ML-r2SCAN predicts that the (103) surface of YScZn (P4/nmm) has a vacuum work function of 3.47 eV.
ML-PBEsol gives Al2Au5 (Pmmn, no. 59) a resistivity ρ at 300 K of 13.1 micro-ohm cm.
ML-r2SCAN+rVV10 with HSE06 band edges gives Pd7Se4(100)/cubic C(100) (remark: this method failed a lab check) an n-type Schottky barrier of 4.21 eV.
ML-r2SCAN gives Cs6Ti2H18Pt (P1, no. 1) a mh* of 16.4 m0.
ML-HSE06 predicts that Sn6Ag5InCa6 (P-4m2, no. 115) has an estimated Eg of 0.00 eV.
ML-r2SCAN gives amorphous FeCoTiZr (atomic ratio Fe:Co:Ti:Zr = 36:34:22:8) (remark: a learned potential made the glass) a mass density of 7.24 g/cm3.
ML-r2SCAN+rVV10 predicts that Ir(001) on N-ended Ta2N(0001) (ε-Fe2N structure) (remark: this method failed a lab check) has a work of separation of 3.23 J/m².
ML-HSE06 gives YRhSe (P213) an estimated Eg of 0.70 eV.
ML-r2SCAN+U predicts that Pb3Ru4Cr2Ba3O15 (Aea2, no. 41) has an electron band mass of 3.7 m0.
ML-r2SCAN gives CaY3Ru4 (Pmm2) an estimated Eg of 0.00 eV.
ML-r2SCAN predicts that BaMn15Ca8N16 (P1, no. 1) has a ΔHf of -0.80 eV per atom.
ML-r2SCAN predicts that RhAgZn4 (I41/a) has a ΔHf of -0.21 eV per atom.
ML-r2SCAN and r2SCAN+rVV10 predicts that Bi8Te7SI8 (P-3m1) has a static dielectric constant of 29.9.
ML-r2SCAN+rVV10 with HSE06 band edges gives Au(111) on CaTiO3(100) (orthorhombic perovskite structure) an n-type Schottky barrier of 0.73 eV.
ML-HSE06+SOC predicts that the AlxGa1−xSb (x = 0.5625)/InAs1−xPx (x = 0.75) heterojunction, pseudomorphic on InP(001) (remark: this method failed a lab check) has a valence band offset of Al0.5625Ga0.4375Sb with respect to InAs0.25P0.75 of 0.92 eV.
ML-r2SCAN gives Zr3Co8Zn (R3m) a ħω_p of 2.56 eV.
ML-r2SCAN predicts that the (010) surface plane of Tm10Li10O19 (Cc, no. 9) has a surface formation energy of 1.11 J/m².
ML-r2SCAN gives the neutral V_Pd defect in PdNi3Si4 (P2_1/m, no. 11) (Pd-rich) an E_f of 2.17 eV.
ML-r2SCAN+rVV10 with HSE06 band edges predicts that the Sn-ended SrSnO3(010)–CuZn(110) interface has an n-type Schottky barrier of 0.90 eV.
ML-r2SCAN gives Sc4U3Zn2B24 (I4/mmm) an elastic shear modulus of 144 GPa.
ML-r2SCAN gives Mn solute in hcp Co at 800 K a grain boundary segregation free energy of -0.22 eV.
ML-r2SCAN+rVV10 with HSE06 band edges predicts that K2Te(111)/WSe2(0001) has a valence band offset of K2Te with respect to WSe2 of 0.63 eV.
ML-r2SCAN+rVV10 predicts that the Ni2Si(101)–CoAl(110) interface (remark: this method failed a lab check) has a work of separation of 3.87 J/m².
ML-r2SCAN gives the (10-10) surface plane of Zn2Ni3Ce (P6/mmm, no. 191) a vacuum work function of 3.25 eV.
ML-r2SCAN+U and HSE06 gives CoFeCaH6 (P4_2nm, no. 102) an electronic dielectric constant of 6.40.
ML-HSE06+SOC gives In0.125Al0.5Ga0.375As/MgSe0.9375Te0.0625 on Al0.75Ga0.25As(001) (remark: this method failed a lab check) a conduction band offset of MgSe0.9375Te0.0625 with respect to In0.125Al0.5Ga0.375As of -0.01 eV.
ML-r2SCAN predicts that Y12Fe2SiPb4S29 (Aea2, no. 41) has a bulk elastic modulus of 60 GPa.
ML-r2SCAN gives amorphous Si–La–Y–O–N (19.7 at.% Si, 12 at.% La, 8.4 at.% Y, 39.5 at.% O and 20.4 at.% N) (remark: a learned potential made the glass) a formation energy E_f of -2.70 eV per atom.
ML-r2SCAN gives the (101) surface plane of VLiK2O4 (P2_1/c, no. 14) a surface formation energy of 0.38 J/m².
ML-RPBE gives the (10-10) surface of Mn3TiSn2 (P6/mmm) a RPBE-calculated adsorption energy E_ads for CO of -1.67 eV.
ML-r2SCAN+U gives Ni8Mg4Rb9Cs3Br9F27 (P-3m1, no. 164) an elastic shear modulus of 23.9 GPa.
ML-r2SCAN predicts that GeBPO5 (Pna2_1, no. 33) has an electronic dielectric constant of 3.04.